Estimates from a network trained on simulations for materials that may not exist.

Crystal, Symmetry, Case, Functional, Remark, Result
K2F3, Imma, -, ML-DFT (r2SCAN), -, mean sound speed 2.5 km/s
In3Pd12Ti, P4/mmm, -, ML-DFT (r2SCAN), -, interband ε2 (3 eV) 13
Pd4ZrSc3, R-3m, -, ML-DFT (r2SCAN), -, reflectance (550 nm) 42 %
KTeO3Cl, P21/m, -, ML-r2SCAN+rVV10, -, cohesive energy 3.5 eV/atom
Cu9Nd5Ge4C, I-4m2, -, ML-DFT (r2SCAN), -, vibrational free energy (600 K) -172 meV/atom
AgScSb4, P4/mmm, -, ML-DFT (r2SCAN), -, unscreened plasma energy of free electrons 5.6 eV
Hg4Ga3AlK4F24, P-31c, -, ML-r2SCAN + SOC, -, conduction spin splitting coefficient α 0.000 eV Å
ordered GaAs0.5P0.5, Pbcn, H_i, "ML-r2SCAN+rVV10, against HSE06's band edges", -, "defect's deepest level, from the nearer band edge 0.7 eV"
Au2Pt4Pd3NiTi6, P3, -, ML-DFT (r2SCAN), -, lowest plasmon 12 eV
VPd3Au12, P4/mmm, -, ML-DFT (r2SCAN), -, lowest plasmon 21 eV
Sc3Ta3Ge2B, P-62m, -, ML-DFT (r2SCAN), -, lowest plasmon 18 eV
Pd2Ge4Ru3, P3m1, -, ML-DFT (r2SCAN), -, interband ε2 (1.5 eV) 24
Ra2BO3Br, P321, -, ML-DFT (r2SCAN), -, largest shear thickness coupling k2 1 %
InLuP, Pc, -, ML-DFT (r2SCAN), -, interband ε2 (2 eV) 13
MnCuLi2O4, C2/m, -, ML-r2SCAN+U, -, lead of parallel spins over the best other order -10 meV per magnetic atom
a-Nb0.94Ge0.06O1.21N0.84, -, -, ML-r2SCAN+rVV10, a learned potential made the glass, mean bond length 2.03 Å